EuYNiTe3 (C2/m) / ML-r2SCAN+rVV10 / largest spin magnetic moment in an atom-centered sphere: 6.81 μB
CrAl6Pt (P4/mmm) / ML-r2SCAN meta-GGA / largest spin magnetic moment in an atom-centered sphere: 2.50 μB
ZrCu3Zn2 (P6_3/mmc) / ML-r2SCAN meta-GGA / largest spin magnetic moment in an atom-centered sphere: 0.24 μB
CoVSe4 (P2/m) / ML-r2SCAN+rVV10 / largest spin magnetic moment in an atom-centered sphere: 1.08 μB
Sc3CoRh2 (P-3m1) / ML-r2SCAN meta-GGA / largest spin magnetic moment in an atom-centered sphere: 1.34 μB
ZrTiMn7Cu14Se46 (P-1) / ML-r2SCAN+rVV10 / largest spin magnetic moment in an atom-centered sphere: 3.65 μB
Li3Ti15MnCu3Sn6 (R3m) / ML-r2SCAN meta-GGA / largest spin magnetic moment in an atom-centered sphere: 3.06 μB
CoLaFe2O6 (P2_1/m) / ML-r2SCAN+U / largest spin magnetic moment in an atom-centered sphere: 3.87 μB
Na8GdO6 (R-3) / ML-r2SCAN meta-GGA / largest spin magnetic moment in an atom-centered sphere: 6.79 μB
MgBa3IrO6 (R-3c) / ML-r2SCAN meta-GGA / largest spin magnetic moment in an atom-centered sphere: 0.41 μB
Ti2NiZn (P4/mmm) / ML-r2SCAN meta-GGA / largest spin magnetic moment in an atom-centered sphere: 0.70 μB
Na2Cr2PbS6 (C2/m) / ML-r2SCAN meta-GGA / largest spin magnetic moment in an atom-centered sphere: 2.76 μB